Machine-learning estimates, not calculations

Compound	Theory	Remark	Result
LiGa(111) (Fd-3m)/Nb5Te4(100) (I4/m) stack	ML-predicted r²SCAN+rVV10	-	work of separation (WoS) 0.4 J/m2
Bi2Ir2O7(111) (Fd-3m)/CoSi2(111) (Fm-3m) stack	ML-predicted r²SCAN+rVV10	-	work of separation (WoS) 3.4 J/m2
P42/mnm RuO2(110) on Fm-3m LiF(100)	ML-predicted r²SCAN+rVV10	this method failed a lab check: work of separation	work of separation (WoS) 0.7 J/m2
LaNi2(100) (Fd-3m)/ZrW2(100) (Fd-3m) stack	ML-predicted r²SCAN+rVV10	-	work of separation (WoS) 4.5 J/m2
NbN(100) (Fm-3m)/Cs(100) (Im-3m) stack	ML-predicted r²SCAN+rVV10	-	work of separation (WoS) 0.6 J/m2
TiB2(0001) (P6/mmm)/SiC(111)A (F-43m) stack	ML-predicted r²SCAN+rVV10	this method failed a lab check: work of separation	work of separation (WoS) 5.4 J/m2
P63/mmc Hf(0001) on Pnma YScO3(001)	ML-predicted r²SCAN+rVV10	this method failed a lab check: work of separation	work of separation (WoS) 2.5 J/m2
ScB2(11-20) (P6/mmm)/CaWO4(001) (I41/a) stack	ML-predicted r²SCAN+rVV10	this method failed a lab check: work of separation	work of separation (WoS) 1 J/m2
Fe3Al2Si4(010) (Cmcm)/Ta3Al2C(110) (P4132) stack	ML-predicted r²SCAN+rVV10	-	work of separation (WoS) 3.7 J/m2
P63/m Ti3Se4(10-10) on Fm-3m NaCl(110)	ML-predicted r²SCAN+rVV10	this method failed a lab check: work of separation	work of separation (WoS) 0.6 J/m2
Tl(0001) on Ta2C(01−12) (anti-CdI2 structure)	ML-predicted r²SCAN+rVV10	this method has passed no lab check, and failed one on pairs that react	interfacial cleavage energy 2.1 J/m2
Fm-3m Au(111) on P63mc MoN(11-20)	ML-predicted r²SCAN+rVV10	-	work of separation (WoS) 2.3 J/m2
ZrSiS(001) (P4/nmm)/Tb2O2Te(102) (I4/mmm) stack	ML-predicted r²SCAN+rVV10	this method failed a lab check: work of separation	work of separation (WoS) 0.5 J/m2
InTe(111) (Fm-3m)/LuMg(110) (Pm-3m) stack	ML-predicted r²SCAN+rVV10	-	work of separation (WoS) 2 J/m2
CuAu(101) on graphite-structured C(0001)	ML-predicted r²SCAN+rVV10	this method failed its lab check	interfacial cleavage energy 0.4 J/m2
Bi2Te3(0001) (R-3m)/InF3(01-12) (R-3c) stack	ML-predicted r²SCAN+rVV10	-	work of separation (WoS) 0.3 J/m2
Ir(111) (Fm-3m)/SrPd5(11-21) (P6/mmm) stack	ML-predicted r²SCAN+rVV10	-	work of separation (WoS) 3.6 J/m2
ThN(100) (Fm-3m)/SrHfO3(010) (Pnma) stack	ML-predicted r²SCAN+rVV10	this method failed a lab check: work of separation	work of separation (WoS) 1.6 J/m2
Zr(0001) on C54-structured TiSi2(111)	ML-predicted r²SCAN+rVV10	this method has passed no lab check, and failed one on pairs that react	interfacial cleavage energy 3.7 J/m2
Nb3Te(100) (Pm-3n)/LaAsTe(001) (Pnma) stack	ML-predicted r²SCAN+rVV10	this method failed a lab check: work of separation	work of separation (WoS) 1.8 J/m2
As(0001) (R-3m)/KAs(010) (P212121) stack	ML-predicted r²SCAN+rVV10	this method failed a lab check: work of separation	work of separation (WoS) 0.3 J/m2
Li(110) on K-ended KMgF3(001)	ML-predicted r²SCAN+rVV10	this method failed a lab check: a work of adhesion's change between two substrates	interfacial cleavage energy 0.5 J/m2
Ti5Se4(110) (I4/m)/CuInSe2(101) (I-42d) stack	ML-predicted r²SCAN+rVV10	this method failed a lab check: work of separation	work of separation (WoS) 0.6 J/m2
Pd16S7(110) (I-43m)/HoTe(100) (Fm-3m) stack	ML-predicted r²SCAN+rVV10	-	work of separation (WoS) 2.2 J/m2